Estimated by a model fitted to DFT

[estimated r2SCAN+rVV10] Au (110) (Fm-3m) on top of Si (100) (Fd-3m) (remark: this method failed a lab check: work of separation): work of separation (WoS) = 2.44 J/m2
[estimated r2SCAN+rVV10] TmMg (100) (Pm-3m) on top of HgIn (10-14) (R-3m): work of separation (WoS) = 2.64 J/m2
[estimated r2SCAN+rVV10] Zr (10-10) (P63/mmc) on top of PdHg (110) (P4/mmm): work of separation (WoS) = 3.16 J/m2
[estimated r2SCAN+rVV10] ScGe (001) (Cmcm) on top of Nb3Te (110) (Pm-3n): work of separation (WoS) = 3.36 J/m2
[estimated r2SCAN+rVV10] CaZrO3 (100) (Pnma) on top of Si3N4 (10-10) (P31c): work of separation (WoS) = 3.66 J/m2
[estimated r2SCAN+rVV10] Co (0001) (P63/mmc) on top of PdTe (0001) (P63/mmc): work of separation (WoS) = 2.34 J/m2
[estimated r2SCAN+rVV10] P63/mmc V2AlC(0001) on P-3m1 MgBr2(0001) (remark: this method failed a lab check: work of separation): work of separation (WoS) = 0.31 J/m2
[estimated r2SCAN+rVV10] Fe4N (100) (Pm-3m) on top of Ir3Si (101) (I4/mcm): work of separation (WoS) = 5.09 J/m2